formula, functional, remark, result
β-Al1.25Ga0.75O3/β-Al0.5In0.25Ga1.25O3 on β-Al1.25In0.25Ga0.5O3(001), an ML model of a dielectric-dependent hybrid with spin–orbit coupling, this method failed a lab check, valence-band offset (β-Al₁.₂₅Ga₀.₇₅O₃ minus β-Al₀.₅In₀.₂₅Ga₁.₂₅O₃) -0.29 eV
KNbO3/BaHf0.75Sn0.25O3 on SrTiO3(001), an ML model of a dielectric-dependent hybrid with spin–orbit coupling, this method failed a lab check, valence-band offset (KNbO₃ minus BaHf₀.₇₅Sn₀.₂₅O₃) 0.22 eV
Sr₀.₅Ca₀.₅Hf₀.₂₅Sn₀.₇₅O₃/LaScO₃ heterostructure grown on Sr₀.₅Pb₀.₅Hf₀.₂₅Ti₀.₇₅O₃(001), an ML model of a dielectric-dependent hybrid with spin–orbit coupling, this method failed a lab check, valence-band offset (Sr₀.₅Ca₀.₅Hf₀.₂₅Sn₀.₇₅O₃ minus LaScO₃) -0.82 eV
SrTiO₃/BaₓCa₁₋ₓHfO₃ (x = 0.5) heterostructure grown on SrTiO₃(001), an ML model of a dielectric-dependent hybrid with spin–orbit coupling, this method failed a lab check, valence-band offset (SrTiO₃ minus Ba₀.₅Ca₀.₅HfO₃) 0.68 eV